# Machine-learning estimates

Within ML-r2SCAN meta-GGA, Sr8ZnN6 [P63/mcm, no. 193] (at 300 K) is found to have a percent of heat-carrying phonon scattering due to four-phonon processes of 10.4.
B2Fe2O5 [P42/m] (at 300 K) was studied in ML-r2SCAN meta-GGA, where its percent of heat-carrying phonon scattering due to four-phonon processes equals 7.1.
Within ML-r2SCAN meta-GGA, La3Zn2As19 [P1, no. 1] (at 300 K) is found to have a percent of heat-carrying phonon scattering due to four-phonon processes of 10.3.
Within ML-r2SCAN+rVV10, KInSe2 [R3c, no. 161] (at 300 K) is found to have a percent of heat-carrying phonon scattering due to four-phonon processes of 11.5.
Ba2NbN3 [C2/c, no. 15] (at 300 K) was studied in ML-r2SCAN meta-GGA, where its percent of heat-carrying phonon scattering due to four-phonon processes equals 8.8.
Na3CrF6 [P-31c] (at 300 K) was studied in ML-r2SCAN+U, where its percent of heat-carrying phonon scattering due to four-phonon processes equals 17.1.
MnSe6O13 [R-3, no. 148] (at 300 K) was studied in ML-r2SCAN+U, where its percent of heat-carrying phonon scattering due to four-phonon processes equals 14.8.
Ac2YInO6 [P21/c] (at 300 K) was studied in ML-r2SCAN meta-GGA, where its percent of heat-carrying phonon scattering due to four-phonon processes equals 12.3.
NaCaBi [P-62m, no. 189] (at 300 K) was studied in ML-r2SCAN+rVV10, where its percent of heat-carrying phonon scattering due to four-phonon processes equals 8.2.
Within ML-r2SCAN+U, Ba4NiHf2O10 [Cmce, no. 64] (at 300 K) is found to have a percent of heat-carrying phonon scattering due to four-phonon processes of 8.5.
double perovskite Ba2ScSbO6 (at 300 K) was studied in ML-r2SCAN meta-GGA, where its percent of heat-carrying phonon scattering due to four-phonon processes equals 6.3.
orthorhombic TmFeO3 (at 300 K) was studied in ML-r2SCAN meta-GGA, where its percent of heat-carrying phonon scattering due to four-phonon processes equals 9.6.
LaSc(BO3)2 [R-3] (at 300 K) was studied in ML-r2SCAN meta-GGA, where its percent of heat-carrying phonon scattering due to four-phonon processes equals 16.4.
Sr2PdZrO6 [Fm-3m, no. 225] (at 300 K) was studied in ML-r2SCAN meta-GGA, where its percent of heat-carrying phonon scattering due to four-phonon processes equals 20.2.
Within ML-r2SCAN+U, Pb2ZrTcO6 [R3, no. 146] (at 300 K) is found to have a percent of heat-carrying phonon scattering due to four-phonon processes of 19.7.
Within ML-r2SCAN meta-GGA, W9Se11 [P212121, no. 19] (at 300 K) is found to have a percent of heat-carrying phonon scattering due to four-phonon processes of 2.97.